# Predictions of a model fitted to DFT

ML-DFT-r2SCAN predicts that a dilute Cr solute in Mo has a heat of solution from its element of 0.20 eV.
ML-DFT-r2SCAN gives a dilute S solute in Au (space group Fm-3m) a heat of solution from its element of 1.44 eV.
ML-DFT-r2SCAN predicts that a dilute Ni solute in Cr (space group Im-3m) has a heat of solution from its element of 0.53 eV.
ML-DFT-r2SCAN gives a dilute Hf solute in Zr (space group P6_3/mmc) a heat of solution from its element of 0.12 eV.